{"formula": "Cd₃Te₂S", "sg": "P3m1, trigonal", "case": "Cd-site Bi", "xc": "an ML model of the study of a defect (r2SCAN+rVV10, against HSE06's band edges)", "remark": "further charges may be stable", "E_f(defect) at E_F = (E_V + E_C)/2 for the most favorable chemical potentials [eV]": 0.53}